Machine-learning estimates, not calculations

Q: What does ML-predicted HSE06 give for the 1NN complex of a single W atom replacing Hf with Fe occupying one Hf site in polar orthorhombic HfO2 (remark: shallow levels aren't counted)?
A: The +2/+1 level relative to the VBM is 1 eV.

Q: What does ML-estimated HSE06 give for a complex of zirconium replacing a magnesium atom and a hydrogen interstitial in rock-salt MgO (remark: shallow levels aren't counted)?
A: The transition level above valence band (+3/+1) is 3.35 eV.